ML estimates for real and hypothetical materials.

Calculations on the Tl (0001)–LaOBr (001) interface with ML-r2SCAN+rVV10 with HSE06 band edges yield an electron injection barrier of 1.00 eV.

Calculations on amorphous silicon-boron-carbon-nitrogen (9 at.% Si, 57 at.% B, 24 at.% C and 10 at.% N, density 2.797 g/cm³) with ML-r2SCAN+rVV10 (remark: a learned potential made the glass) yield a ΔEf of 0.05 eV atom⁻¹.